At the ML-DFT (r2SCAN) level, Tl3AlS3 (space group P2_1/m) shows a zero point energy of 27.3 meV/atom.
At the ML-DFT (r2SCAN) level, KLiBeF4 (space group P63) shows a zero point energy of 65.4 meV/atom.
According to ML-DFT (r2SCAN), Rb2Pt(IO3)6 (space group R-3) has a zero point energy of 61.9 meV/atom.
According to ML-DFT (r2SCAN), Ca3MgPtO6 (space group R-3c) has a zero point energy of 61.7 meV/atom.
At the ML-r²SCAN+rVV10 level, Ba2CaSe3 (space group P-3m1) shows a zero point energy of 21.3 meV/atom.
At the ML-DFT (r2SCAN) level, Th3UN6 (space group R-3) shows a zero point energy of 54.4 meV/atom.
At the ML-r²SCAN+rVV10 level, Ge2TeS2 (space group Cc) shows a zero point energy of 32.6 meV/atom.
At the ML-DFT (r2SCAN) level, Na3Y3GeSe4S4 (space group Cmm2) shows a zero point energy of 30.5 meV/atom.
According to ML-DFT (r2SCAN), Zn3Be2O5 (space group C2) has a zero point energy of 80 meV/atom.
At the ML-DFT (r2SCAN) level, V2Ir2TaSb (space group I-42d) shows a zero point energy of 33.3 meV/atom.
At the ML-DFT (r2SCAN) level, Al4Ni2Se (space group Fd-3m) shows a zero point energy of 42.2 meV/atom.
At the ML-DFT (r2SCAN) level, BaPr2MgO5 (space group P2_12_12_1) shows a zero point energy of 51.4 meV/atom.
According to ML-DFT (r2SCAN), NiPt(CP)6 (space group Fm-3m) has a zero point energy of 89 meV/atom.
At the ML-DFT (r2SCAN) level, Cs6Rb4CdGeSe6 (space group P-1) shows a zero point energy of 14.0 meV/atom.
At the ML-DFT (r2SCAN) level, Lu3Ho5O12 (space group Cc) shows a zero point energy of 57.2 meV/atom.
According to ML-DFT (r2SCAN), AlBS3 (space group Cmc2_1) has a zero point energy of 64.7 meV/atom.
At the ML-DFT (r2SCAN) level, Ba2Ca2P2O (space group C2/m) shows a zero point energy of 32.9 meV/atom.
According to ML-r²SCAN+rVV10, Ba3Ag2Te4 (space group C2/m) has a zero point energy of 15.2 meV/atom.
At the ML-DFT (r2SCAN) level, HfGe(PO4)2 (space group C2/c) shows a zero point energy of 89 meV/atom.
According to ML-DFT (r2SCAN), MgSc2O4 (space group Fd-3m) has a zero point energy of 70.5 meV/atom.
According to ML-DFT (r2SCAN), BaSrMo2O8 (space group I-4m2) has a zero point energy of 64.0 meV/atom.
According to ML-r²SCAN+rVV10, AgSbIn2Te4 (space group I-4) has a zero point energy of 17.7 meV/atom.
At the ML-DFT (r2SCAN) level, Sr3Sc2O5F2 (space group I4/mmm) shows a zero point energy of 51.8 meV/atom.
According to ML-r²SCAN+rVV10, Mg2HgZnSe4 (space group P4_12_12) has a zero point energy of 29.5 meV/atom.
At the ML-DFT (r2SCAN) level, LiZn (space group Pm-3m) shows a zero point energy of 39.2 meV/atom.
At the ML-DFT (r2SCAN) level, TePt4Pb3 (space group P-1) shows a zero point energy of 16.2 meV/atom.
At the ML-r²SCAN+U level, BaMnBiF7 (space group C2/c) shows a zero point energy of 38.9 meV/atom.
According to ML-r²SCAN+rVV10, AsOF3 (space group P1) has a zero point energy of 70.9 meV/atom.
According to ML-DFT (r2SCAN), AgMg2GaS4 (space group I-42m) has a zero point energy of 41.1 meV/atom.
At the ML-DFT (r2SCAN) level, MnSc2O2S2 (space group Cm) shows a zero point energy of 52.4 meV/atom.
According to ML-r²SCAN+U, SrCr3B4RuO13 (space group R32) has a zero point energy of 99 meV/atom.
According to ML-r²SCAN+rVV10, ZnSrCa2Sb2O (space group I4mm) has a zero point energy of 30.0 meV/atom.